Surrogate-model predictions for real and hypothetical materials

Ba2ZnRh9 [No. 123]
functional: ML-DFT-r2SCAN
real permittivity ε′ at 633 nm: -13

Sc4NSeS2 [No. 10]
functional: ML-DFT-r2SCAN
real permittivity ε′ at 633 nm: -1

Sc3Zn5 [No. 162]
functional: ML-DFT-r2SCAN
real permittivity ε′ at 633 nm: -4

CaGdMg2 [No. 123]
functional: ML-r²SCAN+rVV10
real permittivity ε′ at 633 nm: -5